Formula  Symmetry  Functional  Im ε_inter at ħω = 3 eV
HfSc7Nb9MoRh6  P4/mmm  ML-DFT-r2SCAN  16.4
Sr21Zr3In8Ir7Os  Cm  ML-DFT-r2SCAN  8.6
ScNb3Si2Ru2  C2  ML-DFT-r2SCAN  21.5
Hf2Ti3Ir4Pd4Pt  R-3m  ML-DFT-r2SCAN  23.9
Mg5ZnGa4Ag6  Pmmm  ML-DFT-r2SCAN  8.9
BaCaPb2Sn2  P-3m1  ML-DFT-r2SCAN  16.7
Zr2VSb4TeSe4  Imm2  ML-DFT-r2SCAN  14.9
GaBi  Fm-3m  ML-r2SCAN+rVV10  6.85
Ag5Cl  Cm  ML-DFT-r2SCAN  6.04
ZrMn2Zn2  P4/mbm  ML-DFT-r2SCAN  12.2
Y2Al9Cu  P4/mmm  ML-DFT-r2SCAN  19.3
AuZn6Ga  P-1  ML-DFT-r2SCAN  13.4
Sr2Pd3Bi  Pmm2  ML-DFT-r2SCAN  8.9
Sr2CaAu3Zn4  R3m  ML-DFT-r2SCAN  4.46
Er2MnC4  Ibam  ML-r2SCAN+rVV10  9.6
HfTe5  Pmmn  ML-DFT-r2SCAN  9.0
Ta5Fe4Ni24Ru6  Immm  ML-DFT-r2SCAN  20.6
Hf4Ru2Sb  Cmcm  ML-DFT-r2SCAN  17.3
Pd3Al2N2  R-3m  ML-DFT-r2SCAN  7.44
CaSc5Zn10AgPd2  Pmmm  ML-DFT-r2SCAN  9.9
NiSrSb  P4/nmm  ML-DFT-r2SCAN  6.43
YMgAl  P-62m  ML-DFT-r2SCAN  10.6
YbZr15Al2Zn3  P4/mmm  ML-DFT-r2SCAN  14.6
MgRuRhSn  P4/m  ML-DFT-r2SCAN  10.5
Yb3Fe2Si2IrPt4  Pnma  ML-DFT-r2SCAN  13.2
TaV2W  P4/mmm  ML-DFT-r2SCAN  20.2
Al2In2NiPd  Cmmm  ML-DFT-r2SCAN  14.0
GeFe6Sn6  P6/mmm  ML-DFT-r2SCAN  18.5
Ta4CoZn3  P4/mmm  ML-DFT-r2SCAN  17.4
Al2HfTiAs4  P2/m  ML-DFT-r2SCAN  13.8
ordered Pd3Ge0.5Si0.5  Pm-3  ML-DFT-r2SCAN  14.8
Ta6W3Ru  P2_1/m  ML-DFT-r2SCAN  19.1